RbLi₆AgSe₄ (C2/c), (110) facet / ML-r2SCAN / valence band maximum below the vacuum level: 4.15 eV
disodium sulfate(100) slab (Fd$\bar{3}$m) / ML-r2SCAN / valence band maximum below the vacuum level: 6.36 eV